Estimates, from a fitted model

Columns: ML-estimated E_g [eV]; ML-estimated highest zone-centre phonon frequency [THz]; ML-estimated dielectric constant ε_∞
YCr0.4Fe0.6O3, 1.8 20.3 4.9
Ti<sub>2</sub>NiH<sub>2</sub>O<sub>6</sub>, 2.6 59.7 4.3
indium sulfide (In<sub>5</sub>S<sub>7</sub>), 2.0 10.6 6.5
rubidium nitride (Rb<sub>3</sub>N), 1.1 8.31 5.0
Pt<sub>0.8245</sub>P<sub>0.1455</sub>S<sub>2</sub>, 1.1 15.0 11
CsLa<sub>5</sub>C<sub>2</sub>Br<sub>10</sub>, 2.0 14.6 4.4
lead tin chloride (Pb<sub>0.3</sub>Sn<sub>0.7</sub>Cl<sub>2</sub>), 3.6 7.62 4.9
Ba<sub>2</sub>LaPO<sub>6</sub>, 5.7 28.7 3.6